Surrogate-model predictions

When Sc on the Hf site paired with a Ta atom occupying a Hf site in m-HfO2 is calculated with estimated HSE06, the neutral complex dissociation energy is 4.29 eV.
We ran estimated HSE06 on a pair made of a substitutional vanadium impurity at the Si site and interstitial Cr in 4H-SiC (space group P6$_3$mc) and found that its binding energy (positive if they attract) (vanadium_Si(0) + Cr_i(+1) → vanadium_Si–Cr_i(+1)) is 1.35 eV.
We ran surrogate HSE06 on the -2 state of Zr on the Ga site paired with a Ga vacancy in GaN (space group P63mc) (wurtzite) and found that its rate-limiting migration barrier is 2.42 eV.
We ran estimated HSE06 on zinc at a gallium site paired with a N_i interstitial in monoclinic Ga2O3 (remark: shallow levels aren't counted) and found that its ε(+2/+1) referenced to the valence band edge is 0.5 eV.